Surrogate-model predictions

We ran ML-predicted HSE06 on the Mo_C-Mo_C pair in 3C-SiC and found that its equilibrium binding energy at mid-gap is -0.4 eV.

We ran surrogate HSE06 on the Se-on-O substitution and one La atom in place of a host Hf atom side by side in monoclinic HfO2 (P21/c) and found that its binding energy (positive if they attract) (Fermi level at the conduction band's bottom) is 0.35 eV.

We ran estimated HSE06 on Be on Al's site next to Be on Al's site in α-Al2O3 (remark: shallow levels aren't counted) and found that its -1/-2 thermodynamic level below the CBM is 6.06 eV.

When a nearest-neighbor pair of Zr in place of one Al atom and a P_Al substitution in wurtzite AlN is calculated with ML-predicted HSE06, the binding energy of the complex formed via P_Al(0) + Zr_Al(+1) → P_Al–Zr_Al(+1) is 0.91 eV.